ML-r²SCAN+rVV10 with HSE06 band edges predicts that the TiSi2(111) [Fddd]/Zn2SnO4(010) [Imma] [spinel (110)] interface (remark: this method failed a lab check) has a Schottky barrier height for electrons of 0.09 eV.
ML-r²SCAN+U and HSE06 predicts that Fe3SO6 (R-3) has a static dielectric constant ε_0 of 12.7.